Calculated results with some random noise added

diamond-cubic Ge in Fd3̄m, B-H pair (B_Ge–Hᵢ); approximate HSE06; complex binding energy (B_Ge¹⁻ + Hᵢ¹⁺ ⇌ (B_Ge-Hᵢ)⁰, energy cost of separating the pair): 1.18 eV